Rough figures, taken from calculations and perturbed at random

compound & space group & system & theory & remark & result \\
\hline
GaN & - & beryllium–zinc complex (Be_Ga–Zn_Ga) & approximate HSE06 & - & complex binding energy for Be_Ga⁰ + Zn_Ga⁻¹ ⇌ (Be_Ga–Zn_Ga)⁻¹ (positive means attraction) -0.03 eV \\
AsGa & - & copper–selenium complex (Cu_Ga–Se_As) & approximate HSE06 & - & complex binding energy for Cu_Ga⁻¹ + Se_As⁺¹ ⇌ (Cu_Ga–Se_As)⁰ (positive means attraction) 0.49 eV \\
m-HfO₂ & - & lutetium–lutetium complex (Lu_Hf–Lu_Hf) & approximate HSE06 & the host may rearrange around Lu_Hf–Lu_Hf(+1); a lower state of Lu_Hf–Lu_Hf(+1) may be missing & complex binding energy for Lu_Hf⁰ + Lu_Hf⁺¹ ⇌ (Lu_Hf–Lu_Hf)⁺¹ (positive means attraction) 1.48 eV \\
zinc-blende CdTe & F-43m & Cl on Te's site next to In on Cd's site & approximate HSE06 & - & complex binding energy for n-type limit, EF = Ec (positive means attraction) 0.45 eV \\
h-BN & P63/mmc & vacancy of B next to a vacancy of N & approximate HSE06 & the host may rearrange around v_B–v_N(-2); v_B can rearrange into a lower defect & complex binding energy for V_B⁻² + V_N⁰ ⇌ (V_B–V_N)⁻² (positive means attraction) 6.11 eV \\
ZrSiO4 & I41/amd & La on Zr's site next to interstitial H & approximate HSE06 & - & complex binding energy for La_Zr⁻¹ + Hᵢ⁺¹ ⇌ (La_Zr–Hᵢ)⁰ (positive means attraction) 0.39 eV \\
α-quartz O₂Si & P3₂21, trigonal & carbon–vacancy complex (C_O–V_O) & approximate HSE06 & C_O–v_O(0) has rearranged away from the named sites & complex binding energy for EF = Ev + Eg/2 (positive means attraction) 0.98 eV \\
β-Ga₂O₃ & C2/m, monoclinic & lithium–zirconium complex (Li_Ga–Zr_Ga) & approximate HSE06 & - & complex binding energy for Li_Ga⁰ + Zr_Ga⁺¹ ⇌ (Li_Ga–Zr_Ga)⁺¹ (positive means attraction) 0.52 eV \\
antiferrodistortive O₃SrTi & - & aluminum–fluorine complex (Al_Ti–F_O) & approximate HSE06 & sensitive to the host's soft mode; the perfect host can distort, which the reference lacks & complex binding energy for EF = Ev + Eg/2 (positive means attraction) 0.15 eV \\
zinc-blende AlAs & F-43m & Si on Al's site next to a vacancy of Al & approximate HSE06 & Si_Al–v_Al can rearrange into a lower defect; v_Al can rearrange into a lower defect & complex binding energy for Si_Al⁺¹ + V_Al⁻¹ ⇌ (Si_Al–V_Al)⁰ (positive means attraction) 0.85 eV \\
2H-MoS₂ & - & carbon–selenium complex (C_S–Se_S) & approximate HSE06 & - & complex binding energy for EF = Ev + Eg/2 (positive means attraction) 0.12 eV \\
GaInO₄Zn & P2/m, monoclinic & nitrogen–vacancy complex (N_O–V_Ga), an ordered alloy & approximate HSE06 & the host may rearrange around N_O–v_Ga(0); the host may rearrange around v_Ga(0); v_Ga can rearrange into a lower defect & complex binding energy for neutral defects (positive means attraction) 3.42 eV \\
Cu2O & Pn-3m & Cl on O's site next to Cl on O's site & approximate HSE06 & the host may rearrange around Cl_O(-1) & complex binding energy for Cl_O⁻¹ + Cl_O⁰ ⇌ (Cl_O–Cl_O)⁻¹ (positive means attraction) 1.6 eV \\
alpha-OSn & - & potassium–hydrogen complex (K_Sn–Hᵢ) & approximate HSE06 & - & complex binding energy for EF = Ev + Eg/2 (positive means attraction) 0.38 eV \\
tetragonal rutile O₂Sn & - & gallium–gallium complex (Ga_Sn–Ga_Sn) & approximate HSE06 & - & complex binding energy for neutral defects (positive means attraction) 0.66 eV \\
beta-Si3N4 & P63/m & vacancy of N next to a vacancy of Si & approximate HSE06 & v_Si can rearrange into a lower defect & complex binding energy for neutral defects (positive means attraction) 5.13 eV \\
AlN & - & magnesium–hydrogen complex (Mg_Al–Hᵢ) & approximate HSE06 & - & complex binding energy for Mg_Al⁰ + Hᵢ⁺¹ ⇌ (Mg_Al–Hᵢ)⁺¹ (positive means attraction) 0.7 eV \\
OZn & - & fluorine–nitrogen complex (F_O–N_O) & approximate HSE06 & - & complex binding energy for EF = Ev + Eg/2 (positive means attraction) -0.04 eV \\
Si & - & vacancy–lithium complex (V_Si–Liᵢ) & approximate HSE06 & the atom fills the vacancy & complex binding energy for EF = Ev + Eg/2 (positive means attraction) 1.04 eV \\
HfO₄Si & I4₁/amd, tetragonal & vacancy–vacancy complex (V_Hf–V_O) & approximate HSE06 & - & complex binding energy for V_Hf⁻² + V_O⁺² ⇌ (V_Hf–V_O)⁰ (positive means attraction) 2.64 eV \\
sinoite (N₂OSi₂) & - & boron–nitrogen complex (B_Si–N_O) & approximate HSE06 & - & complex binding energy for B_Si⁰ + N_O⁰ ⇌ (B_Si–N_O)⁰ (positive means attraction) 0.81 eV \\
2H-Se₂W & P6₃/mmc, hexagonal & niobium–phosphorus complex (Nb_W–P_Se) & approximate HSE06 & - & complex binding energy for p-type limit, EF = Ev (positive means attraction) -0.37 eV \\
HfZrO4 & Pc & C on O's site next to N on O's site, an ordered alloy & approximate HSE06 & a level of C_O–N_O may be missing & complex binding energy for C_O⁰ + N_O⁻¹ ⇌ (C_O–N_O)⁻¹ (positive means attraction) 1.2 eV \\
bixbyite In2O3 & Ia-3 & Al on In's site next to Si on In's site & approximate HSE06 & - & complex binding energy for Al_In⁺¹ + Si_In⁺¹ ⇌ (Al_In–Si_In)⁺² (positive means attraction) 0.17 eV \\
alpha-CaF₂ & - & yttrium–fluorine complex (Y_Ca–Fᵢ) & approximate HSE06 & - & complex binding energy for neutral defects (positive means attraction) 7.24 eV \\
2H-WS2 & P63/mmc & vacancy of W next to interstitial H & approximate HSE06 & - & complex binding energy for V_W⁻² + Hᵢ⁰ ⇌ (V_W–Hᵢ)⁻² (positive means attraction) 2.42 eV \\
A-La₂O₃ & - & hafnium–vacancy complex (Hf_La–V_O) & approximate HSE06 & a level of Hf_La(0) may be missing & complex binding energy for neutral defects (positive means attraction) -0.5 eV \\